compound & space group & system & functional & remark & result \\
\hline
amorphous Fe54Co29Ca9Ge8 & - & - & ML-r²SCAN & a learned potential made the glass & formation energy 0.06 eV/atom \\
ScS(100) on a ScGe(010) substrate & - & - & ML-r2SCAN+rVV10 & this method failed a lab check & work of separation 1.19 J/m² \\
DyPtSb & F-43m & C on Sb's site & ML-HSE06 & further charges may be stable; 4f levels left out & transition level above valence band (0/-1) 0.01 eV \\
PtAl$_2$/Si(110) stack & - & - & ML-r2SCAN with HSE06 band edges & this method failed a lab check & electron barrier 0.69 eV \\
K$_2$PdCl$_4$(100)/Ba$_2$Bi$_2$O$_5$(100) stack & - & - & ML-r2SCAN+rVV10 with HSE06 band edges & - & valence offset (film less substrate) -0.88 eV \\
HgI$_2$(001)/Si(100) stack, fit 3 & - & - & ML-r2SCAN+rVV10 with HSE06 band edges & - & valence offset (film less substrate) -0.72 eV \\
Pd$_2$B(101) on a Te$_4$O$_9$(0001) substrate & - & - & ML-r2SCAN+rVV10 & this method failed a lab check & work of separation 0.81 J/m² \\
NaI(100)/LaYO$_3$(100) stack & - & - & ML-r2SCAN+rVV10 with HSE06 band edges & - & valence offset (film less substrate) 0.29 eV \\
Zr$_5$Sb$_3$P & P6$_3$/mcm, hexagonal & - & ML-rev-vdW-DF2 & - & predicted band gap 0.00 eV \\
YAu$_2$Si$_2$ & I4/mmm, tetragonal & - & ML-r²SCAN & - & resistivity at 300 K 17.5 μΩ cm \\
amorphous Hf31Al25B24La20 oxide & - & - & ML-r2SCAN+rVV10 & a learned potential made the glass & Young's modulus 104 GPa \\
Mn$_3$VSe$_6$ & R$\bar{3}$, rhombohedral & - & ML-r²SCAN & - & resistivity at 300 K 116 μΩ cm \\
Ba2YbAl2O6 & R-3m & (10-110) surface & ML-r²SCAN & - & work function 2.43 eV \\
amorphous Ta88Al12 oxide & - & - & ML-r²SCAN & a learned potential made the glass & static dielectric constant 16.6 \\
Cr$_3$Mo$_4$WO$_{24}$ & P2$_1$/c, monoclinic & - & ML-r2SCANh & - & electronic permittivity 4.17 \\
MnIn$_2$Cl$_2$I$_2$ & C2/m, monoclinic & - & ML-r2SCAN+rVV10 & - & electron effective mass 0.62 m_e \\
Zr$_{12}$ZnCo$_5$ & Immm, orthorhombic & - & ML-r²SCAN & - & bulk modulus 112 GPa \\
Sc6Rh5Pd & Immm & (112) surface & ML-r²SCAN & - & work function 3.79 eV \\
K$_4$Mg$_3$Cl$_{10}$ & I4/mmm, tetragonal & - & ML-HSE06 & - & predicted band gap 6.18 eV \\
ordered Al$_{1.5}$In$_{1.5}$IrO$_6$ & Ia$\bar{3}$, cubic & Cd substituting for In & an ML model of the study of a defect (r2SCAN, against HSE06's band edges, with one trapped carrier's self-interaction removed) & further charges may be stable & defect's formation energy in mid-gap, under the growth that favours it -0.24 eV \\
Y3Co4Ga4 & I-43m & Co and Y on each other's sites, charge: 0 & ML-r²SCAN & - & energy to exchange two nearby atoms 3.11 eV \\
YInO$_3$(10$\bar{1}$0)/SrHCl(001) stack & - & - & ML-r2SCAN+rVV10 with HSE06 band edges & - & valence offset (film less substrate) -0.11 eV \\
Hf$_8$VMo$_3$Al$_4$ & P4/mmm, tetragonal & - & ML-r²SCAN & - & predicted band gap 0.00 eV \\
interface of CdSe with InAs, (001) orientation, at the in-plane lattice constant of ZnTe & - & - & ML-HSE06+SOC & this method failed a lab check & hole barrier from the first layer into the second -0.78 eV \\